Surrogate-model predictions

At the ML-estimated r2SCAN+rVV10 level, P4/mmm TiAl(101) on Pca21 HfO2(110) (remark: this method failed a lab check: work of separation) shows a work of separation W_sep of 2.16 J/m2.
At the ML-estimated r2SCAN+rVV10 level, Ti2C(110) (Fd-3m) covered by Ta2Se(001) (P4/nmm) shows a work of separation W_sep of 1.77 J/m2.
At the ML-estimated r2SCAN+rVV10 level, TiGe2(010) (Fddd) covered by PdCu3(110) (Pm-3m) shows a work of separation W_sep of 2.96 J/m2.
According to ML-estimated r2SCAN+rVV10, TiC(100) (Fm-3m) covered by Cu6Sn5(110) (C2/c) has a work of separation W_sep of 1.99 J/m2.
At the ML-estimated r2SCAN+rVV10 level, P-4m2 InGaP2(100) [zincblende (110)] on F-43m ZnSe(110) shows a work of separation W_sep of 1.44 J/m2.
At the ML-estimated r2SCAN+rVV10 level, P63/mcm Nb5N6(0001) on P-3m1 Pr2O2S(0001) (remark: this method failed a lab check: work of separation) shows a work of separation W_sep of 1.45 J/m2.
At the ML-estimated r2SCAN+rVV10 level, Ti2N(101) with a Pd(001) overlayer (remark: this method has passed no lab check, and failed one on pairs that react) shows a work of separation W_sep of 4.05 J/m2.
At the ML-estimated r2SCAN+rVV10 level, ScRh3(100) (Pm-3m) covered by NdPt2(100) (Fd-3m) shows a work of separation W_sep of 4.07 J/m2.
According to ML-estimated r2SCAN+rVV10, RbYS2(10-14) (R-3m) covered by Al(100) (Fm-3m) (remark: this method failed a lab check: work of separation) has a work of separation W_sep of 0.44 J/m2.
According to ML-estimated r2SCAN+rVV10, Ti(10-10) (P6_3/mmc) covered by YP(100) (Fm-3m) has a work of separation W_sep of 2.46 J/m2.
According to ML-estimated r2SCAN+rVV10, TaNi2(112) (I4/mmm) covered by MoB2(10-14) (R-3m) has a work of separation W_sep of 4.55 J/m2.
At the ML-estimated r2SCAN+rVV10 level, Rb2PtC2(10-10) (P-3m1) covered by NaH(100) (Fm-3m) shows a work of separation W_sep of 0.19 J/m2.
According to ML-estimated r2SCAN+rVV10, TiSi2(111) (Fddd) covered by Nb3S4(10-10) (P6_3/m) has a work of separation W_sep of 1.58 J/m2.
According to ML-estimated r2SCAN+rVV10, SrCN2(01-12) (R-3m) covered by Mn3Ga(001) (I4/mmm) (remark: this method failed a lab check: work of separation) has a work of separation W_sep of 0.7 J/m2.
At the ML-estimated r2SCAN+rVV10 level, ScAs(100) (Fm-3m) covered by Sc5Si3(10-10) (P6_3/mcm) shows a work of separation W_sep of 1.94 J/m2.
At the ML-estimated r2SCAN+rVV10 level, Si(110) (Fd-3m) covered by NbRu(101) (P4/mmm) (remark: this method failed a lab check: work of separation) shows a work of separation W_sep of 4.06 J/m2.
According to ML-estimated r2SCAN+rVV10, LiBr(100) (Fm-3m) covered by Zr3Te(110) (I-4) (remark: this method failed a lab check: work of separation) has a work of separation W_sep of 0.76 J/m2.
According to ML-estimated r2SCAN+rVV10, BaTiO3(100) (P4mm) covered by SrP(10-10) (P-62m) has a work of separation W_sep of 1.61 J/m2.
According to ML-estimated r2SCAN+rVV10, TeO2(101) (P4_12_12) covered by V2O5(001) (P2_1/m) has a work of separation W_sep of 0.18 J/m2.
According to ML-estimated r2SCAN+rVV10, LiF(110) with a Sr(111) overlayer (remark: this method failed a lab check: a work of adhesion's change between two substrates) has a work of separation W_sep of 0.52 J/m2.
According to ML-estimated r2SCAN+rVV10, K2PtS2(011) (Immm) covered by YGe3(001) (Cmcm) (remark: this method failed a lab check: work of separation) has a work of separation W_sep of 0.52 J/m2.
According to ML-estimated r2SCAN+rVV10, BaWO4(101) with a RuAl(110) overlayer (remark: this method failed a lab check: a work of adhesion's change between two substrates) has a work of separation W_sep of 0.54 J/m2.
According to ML-estimated r2SCAN+rVV10, zinc blende-type BN(110) with a Co(0001) overlayer (remark: this method failed its lab check) has a work of separation W_sep of 2.11 J/m2.
At the ML-estimated r2SCAN+rVV10 level, MgF2(101) (P4_2/mnm) covered by SnSe(100) (Pnma) shows a work of separation W_sep of 0.29 J/m2.